## W [Pm-3n], dilute Zn solute
ML-r2SCAN results
ΔH_sol (elemental solute reference): 1.0 eV

## Si16H2Cl2F10Ag4 [#2]
ML-r2SCAN+rVV10 results
conduction-band effective mass: 0.6 m_0

## amorphous Se80Mg20 oxynitride with 18% N
ML-HSE06 results
remark: a learned potential made the glass
predicted energy gap including band tails: 3.6 eV

## Cu2Ca2SeSF2 [#99]
ML-r2SCAN results
hole effective mass: 1.2 m_0

## cadmium selenide (10-10) with a RhSn2 overlayer
ML-r2SCAN results
interfacial energy σ: 0.7 J m-2

## Ruddlesden–Popper TiLiLaO4
ML-r2SCAN results
electronic part of the relative permittivity (ε_el): 4.4

## amorphous Sr61La39 oxide
ML-r2SCAN with HSE06's shift results
remark: a learned potential made the glass; this method failed a lab check
predicted Tauc optical gap: 4.1 eV

## intermetallic Ba2Ag3Ga5 [#72], (110) surface plane
ML-r2SCAN results
electron work function: 3.3 eV